A fitted model's guesses for real and hypothetical materials (not calculations).

crystal, symmetry, functional, B/G
Li₄Zr₄OI₁₂, Cm, ML-r2SCAN+U+rVV10, 1.6
Pd₃Ag₇, Im3̄m, ML-r2SCAN, 3.2
MgNiSi₂O₆, C2/c, ML-r2SCAN+U, 1.7
Cr₅Sc(PO₄)₆, P1, ML-r2SCAN+U, 2.5
Sr₄Sn₃O₁₀, Cmce, ML-r2SCAN, 2.0
Y4Hf3Cu11, P4/mbm, ML-r2SCAN, 2.9
RaSbO₃, P2₁/c, ML-r2SCAN, 2.2
SrTbPd₂As₂, P3̄m1, ML-r2SCAN, 2.3
Sc₄Rh₃As, P4/mmm, ML-r2SCAN, 2.7
Mg3NiPd2, P4/mmm, ML-r2SCAN, 2.7
SnAl₂, C2/c, ML-r2SCAN, 3.2
Sc₃La₃Si₄, Amm2, ML-r2SCAN, 1.5
Y₄RhAl₁₂, Im3̄m, ML-r2SCAN, 1.3
Zr₂Ta₁₂Si₇C₉, P6₃/mmc, ML-r2SCAN, 1.9
Sc₅Au₂Sb, I4/mcm, ML-r2SCAN, 2.5
TlGaS2, C2/c, ML-r2SCAN, 2.3